Estimates, from a fitted model

For each compound: ML-estimated fundamental band gap [eV]; ML-estimated bulk modulus B [gigapascals]; ML-estimated Young's modulus [GPa]; ML-estimated Debye temperature θ_D [kelvin]
RbNb<sub>4</sub>VTe<sub>2</sub>O<sub>17</sub> is 2.98, 70, 100, 350
Ag2Se0.3S0.7 is 0.64, 64, 38, 157
Cu<sub>2</sub>GeSe<sub>2.1</sub>S<sub>0.9</sub> is 1.13, 70, 71, 264
Ag0.4K1.6O3 is 1.94, 34.9, 39, 280
GaCoBi<sub>3</sub>S<sub>7</sub> is 0.93, 43.5, 57, 218
H6NiGe4S6 is 2.28, 17.2, 28, 245
Pb<sub>0.75</sub>Ni<sub>0.25</sub>O (Pbcm) is 2.31, 40.2, 56, 191
CsSrAsS<sub>4</sub> is 2.87, 20.5, 25, 184
Na<sub>0.85</sub>Li<sub>0.15</sub>I is 5.55, 16.6, 22, 164
Sr<sub>6</sub>Tc<sub>4</sub>Pd<sub>3</sub>O<sub>19</sub>F<sub>14</sub> is 2.12, 59, 67, 296
EuZnSe<sub>3</sub> is 1.36, 51, 56, 206
Te<sub>3</sub>In<sub>2</sub>Si is 0.71, 21.7, 28, 145
OsBiS is 0.59, 135, 200, 307
P<sub>0.8</sub>V<sub>0.2</sub>BiSe<sub>2</sub>O<sub>8</sub> is 2.81, 38.8, 61, 291
Fe<sub>0.23</sub>Cr<sub>1.77</sub>O<sub>3</sub> is 2.33, 221, 260, 651
LiLaS<sub>2</sub> is 3.08, 54, 75, 315